Estimates for ideal, clean interfaces

| compound | theory | remark | result |
|---|---|---|---|
| P63/mmc Zr(10-11) on I4/mcm Ta2B(001) | estimated r²SCAN+rVV10 | - | work of interfacial separation 4.33 J/m² |
| Sr(001) on RuSi(110) (caesium chloride structure) | estimated r²SCAN+rVV10 | this method has passed no lab check, and failed one on pairs that react | work of separation (WoS) 1.77 J/m² |
| Al3Sc(111) on SrSnO3(001) (orthorhombic perovskite structure) | estimated r²SCAN+rVV10 | this method failed a lab check: a work of adhesion's change between two substrates | work of separation (WoS) 3.09 J/m² |
| I41md TaAs(103) on Cmcm BaPd(111) | estimated r²SCAN+rVV10 | - | work of interfacial separation 1.57 J/m² |
| Pm-3n Mo3Si(111) on P-3m1 ZrTe2(0001) | estimated r²SCAN+rVV10 | - | work of interfacial separation 1.84 J/m² |
| cubic YB6(111)/CsCl-type TbZn(110) | estimated r²SCAN+rVV10 | - | work of interfacial separation 2.19 J/m² |
| cubic YPt3(110)/hexagonal WN(0001) | estimated r²SCAN+rVV10 | - | work of interfacial separation 5.29 J/m² |
| tetragonal CoPt(001)/orthorhombic ZrSi(111) | estimated r²SCAN+rVV10 | - | work of interfacial separation 4.41 J/m² |